Estimates from a network trained on simulations for possibly hypothetical materials (not calculations).

Formula & Symmetry & System & Theory & Remark & Result \\
\hline
Mn3CuS6 & R-3, rhombohedral & - & ML-HSE06 & - & estimated band gap Eg 0.00 eV \\
LiZr4VCr4W & P4/mmm & - & ML-r²SCAN+rVV10 & - & formation energy per atom 0.12 eV atom⁻¹ \\
crystalline Ta3Pb gate on SiO2 & - & - & ML-r2SCAN & a learned potential made the glass; this method failed a lab check & metal gate effective work function 4.10 eV \\
Cs3Ca2F7 & I4/mmm & (001) surface & ML-r2SCAN & - & VBM depth below vacuum 6.48 eV \\
amorphous La65Ba35 oxynitride with 13% N & - & - & ML-r²SCAN+rVV10 & a learned potential made the glass & density 5.81 g/cm3 \\
FeNi3(100) (Pm-3m) grown on LaOS(111) (Cmce) & - & - & ML-r²SCAN+rVV10 & this method failed a lab check & ideal work of separation (W_sep) 1.82 J m⁻² \\
MgIn2CrO6 & P1, triclinic & - & ML-r²SCAN+U & without LO-TO splitting & highest Γ-point phonon frequency 666 cm^-1 \\
(001) CoNiPd4 surface & C2/m, monoclinic & - & ML-r2SCAN & - & vacuum work function 4.79 eV \\
Al0.7Si0.3ON0.43–InGaAs2 interface & - & - & ML-r²SCAN with hybrid band edges & a learned potential made the glass; this method failed a lab check & conduction-edge offset (Al0.7Si0.3O1N0.43 relative to InGaAs2) 3.14 eV \\
(001) BaYZnIn2Sn2P7 surface & P-1, triclinic & - & ML-r2SCAN & - & surface energy σ 0.61 J m⁻² \\
Zr gate on ZrO2, interfacial oxygen 7 nm⁻² & - & - & ML-r2SCAN & a learned potential made the glass & unrelaxed Wad 3.34 J m⁻² \\
LaBiP2O8 & I-4m2, tetragonal & - & ML-r2SCAN & - & me* 1.54 mₑ \\
Al6In6Mo3O20 & P-1, triclinic & neutral O monovacancy (VO), O-rich chemical potentials & ML-r²SCAN+U & - & defect formation enthalpy ΔHf 4.67 eV \\
Ho29CdN29S & P4/m, tetragonal & - & ML-r2SCAN & 4f levels left out & estimated band gap Eg 0.43 eV \\
Zr2RuSb2 & R3m, rhombohedral & - & ML-r2SCAN & - & estimated band gap Eg 0.06 eV \\
ordered YCuAs2Se5.25S0.75 & P-31c, trigonal & - & ML-r²SCAN+rVV10 & without LO-TO splitting & highest Γ-point phonon frequency 354 cm^-1 \\
Mg2ZrRh2 & Cmmm, orthorhombic & - & ML-r²SCANh & - & formation energy per atom -0.64 eV atom⁻¹ \\
CaLaCrGeO6 & Pc & - & ML-r²SCAN+U & - & estimated band gap Eg 2.71 eV \\
CaSeO4 & Pnma, orthorhombic & O monovacancy (VO), in the growth regime where the defect forms most readily & ML-r²SCAN with HSE06 band edges & further charges may be stable & defect formation energy E^f for a mid-gap Fermi level 0.68 eV \\
(010) Sr4CaSi2 surface & Pmc21, orthorhombic & - & ML-r²SCAN+rVV10 & - & vacuum work function 2.54 eV \\
BaO2(001) (I4/mmm) grown on Cu(111) (Fm-3m) & - & - & ML-r²SCAN+rVV10 & this method failed a lab check & ideal work of separation (W_sep) 1.33 J m⁻² \\
interface of In0.1875Al0.0625Ga0.75As with AlAs0.875Sb0.125, pseudomorphic on GaAs(001) & - & - & ML-HSE06+SOC & this method failed a lab check & valence band offset of In0.1875Al0.0625Ga0.75As with respect to AlAs0.875Sb0.125 0.32 eV \\
glassy AlTiHfOx (Al:Ti:Hf = 68:19:13) & - & - & ML-r2SCAN & a learned potential made the glass & static k value 12.9 \\
C13H13N3O2S & P-1, triclinic & - & ML-r²SCAN+rVV10 & - & me* 6.5 mₑ \\
SrPr2Mg5InGa2 & I4/m, tetragonal & - & ML-r2SCAN & - & Drude plasma frequency 2.82 eV \\
Li2Mn2MoF11 & C2/c & - & ML-HSE06 & - & optical permittivity ε_opt 2.30 \\
amorphous SiO2/HfO2 interface modified by an oxide layer of 75 at.% V and 25 at.% Ti on a cation basis & - & - & ML-r2SCAN & a learned potential made the glass; this method failed a lab check; the HfO2 is largely crystalline & ΔVth -0.220 V \\
(001) Sc4NiS2 surface & Cmcm, orthorhombic & - & ML-r2SCAN & - & vacuum work function 3.21 eV \\
interface of β-In0.5Ga1.5O3 with β-Al0.5Ga1.5O3, pseudomorphic on β-Al1.25Ga0.75O3(010) & - & - & an ML model of a dielectric-dependent hybrid+SOC & this method failed a lab check & valence band offset of β-In0.5Ga1.5O3 with respect to β-Al0.5Ga1.5O3 0.06 eV \\
C20H16N4Se16Ag2 & P-1, triclinic & - & ML-r²SCAN+rVV10 & - & estimated band gap Eg 0.00 eV \\
Sc4MgZn5 & P4/mmm & - & ML-r2SCAN & - & formation energy per atom -0.35 eV atom⁻¹ \\
(010) AlTaO4 surface & Cmmm, orthorhombic & - & ML-r2SCAN & - & surface energy σ 0.74 J m⁻² \\